# Estimates from a network trained on simulations (not simulated directly)

Within ML-r²SCAN+rVV10, a Cd(0001) contact to monolayer PtSe₂ is found to have an unrelaxed separation energy per unit area of 0.57 J/m^2.

Within ML-r²SCAN+rVV10, a-Zn–Ge–Sn–W–O (12.4 at.% Zn, 8.5 at.% Ge, 8.1 at.% Sn, 6.4 at.% W and 64.7 at.% O) (remark: a learned potential made the glass) is found to have an energy of formation ΔEf of -1.82 eV/atom.